ML-r2SCAN+rVV10 gives RbBiO2 (rubidium bismuth oxide) in P-1 a first-order pressure coefficient of the electronic gap of -30 meV/GPa.
ML-r2SCAN gives Cd2ZnCrN4 (cadmium zinc chromium nitride) in Pccn a first-order pressure coefficient of the electronic gap of 7 meV/GPa.
ML-r2SCAN+U gives LaRu(SbO4)2 in P-3m1 a first-order pressure coefficient of the electronic gap of -3 meV/GPa.
ML-r2SCAN+rVV10 gives Se2Br2 in Aea2 a first-order pressure coefficient of the electronic gap of -131 meV/GPa.
ML-r2SCAN gives LuAs3O9 in Cc a first-order pressure coefficient of the electronic gap of -6 meV/GPa.
ML-r2SCAN+rVV10 predicts that HgCd3Se4 (mercury cadmium selenide) in Pmn2_1 has a first-order pressure coefficient of the electronic gap of 39 meV/GPa.
ML-r2SCAN+rVV10 gives YIn2AlS6 in C2/c a first-order pressure coefficient of the electronic gap of -11 meV/GPa.
ML-r2SCAN+U gives MgAl2VO6 (magnesium aluminum vanadium oxide) in C2/c a first-order pressure coefficient of the electronic gap of 0 meV/GPa.
ML-r2SCAN gives Rb2MgCdF6 (rubidium magnesium cadmium fluoride) in Fm-3m a first-order pressure coefficient of the electronic gap of 64 meV/GPa.
ML-r2SCAN gives Gd3CuSiS7 in P6_3 a first-order pressure coefficient of the electronic gap of -14 meV/GPa.
ML-r2SCAN predicts that Zn4PS2Cl in I-42m has a first-order pressure coefficient of the electronic gap of 54 meV/GPa.
ML-r2SCAN+rVV10 gives C13H11BrF3NO4 in P-1 a first-order pressure coefficient of the electronic gap of -85 meV/GPa.
ML-r2SCAN predicts that Na3Ag4Ge3O9F in P2_1 has a first-order pressure coefficient of the electronic gap of -3 meV/GPa.
ML-r2SCAN+rVV10 gives ZnCdTeSe in I-42m a first-order pressure coefficient of the electronic gap of 59 meV/GPa.
ML-r2SCAN gives EuScP2O8 in P-42m a first-order pressure coefficient of the electronic gap of 27 meV/GPa.
ML-r2SCAN+rVV10 gives HoAgSe2 (holmium silver selenide) in P-42_1m (remark: 4f levels left out) a first-order pressure coefficient of the electronic gap of -5 meV/GPa.
ML-r2SCAN gives HgZn4O5 (mercury zinc oxide) in P3m1 a first-order pressure coefficient of the electronic gap of 3 meV/GPa.
ML-r2SCAN+rVV10 gives ZrOSe in Fdd2 a first-order pressure coefficient of the electronic gap of -14 meV/GPa.
ML-r2SCAN+rVV10 predicts that K3La2YGe3Se12 in Ccc2 has a first-order pressure coefficient of the electronic gap of -40 meV/GPa.
ML-r2SCAN predicts that Cu6Ge2PbS9 in P63/mmc has a first-order pressure coefficient of the electronic gap of 24 meV/GPa.
ML-r2SCAN+U gives Zn7Mn5O12 (zinc manganese oxide) in P3m1 a first-order pressure coefficient of the electronic gap of 3 meV/GPa.
ML-r2SCAN gives LiV2O4 (lithium vanadium oxide) in P312 a first-order pressure coefficient of the electronic gap of -9 meV/GPa.
ML-r2SCAN predicts that AgTiSi2O7 in C2 has a first-order pressure coefficient of the electronic gap of 11 meV/GPa.
ML-r2SCAN predicts that Sr4MgS5 in Immm has a first-order pressure coefficient of the electronic gap of -40 meV/GPa.
ML-r2SCAN predicts that Al12O17 (aluminum oxide) in R3m has a first-order pressure coefficient of the electronic gap of 17 meV/GPa.
ML-r2SCAN+rVV10 predicts that TcC4H6S4 in C2/m has a first-order pressure coefficient of the electronic gap of -64 meV/GPa.
ML-r2SCAN+U predicts that In3(AsO4)4 in P2_1/c has a first-order pressure coefficient of the electronic gap of 8 meV/GPa.
ML-r2SCAN gives Li4(OH)3I in P2_1/m a first-order pressure coefficient of the electronic gap of 125 meV/GPa.
ML-r2SCAN gives Al2SeO6 in P4_2/mnm a first-order pressure coefficient of the electronic gap of 35 meV/GPa.
ML-r2SCAN predicts that La2LuScO6 in P21/c has a first-order pressure coefficient of the electronic gap of 6 meV/GPa.
ML-r2SCAN predicts that MnCr2ZrS6 (manganese chromium zirconium sulfide) in R3 has a first-order pressure coefficient of the electronic gap of -6 meV/GPa.
ML-r2SCAN+U predicts that MgGe4O5 in Immm has a first-order pressure coefficient of the electronic gap of -91 meV/GPa.